Estimated by a model fitted to DFT

| compound | functional | work of separation [J/m²] |
|---|---|---|
| cubic hafnium oxide (111)/zinc fluoride (110) interface | estimated r²SCAN+rVV10 | 1.1 |
| aluminum fluoride (10-14)/Ca3BiN(110) interface | estimated r²SCAN+rVV10 | 1 |